Properties predicted by machine learning for real and hypothetical materials (not calculations)

formula, functional, remark, Schottky barrier height for electrons [eV]
monolayer SnSe2 on Td-WTe2, ML-r2SCAN+rVV10 with HSE06 band edges, this method failed a lab check, 0.21
CuZn(110) contact to 1L-SnO, ML-r2SCAN+rVV10 with HSE06 band edges, this method failed a lab check, 1.44
monolayer PtS2 on VTe2, ML-r2SCAN+rVV10 with HSE06 band edges, this method failed a lab check, 0.74
monolayer MoSSe (Se side down) on HfSiS, ML-r2SCAN+rVV10 with HSE06 band edges, this method failed a lab check, 1.17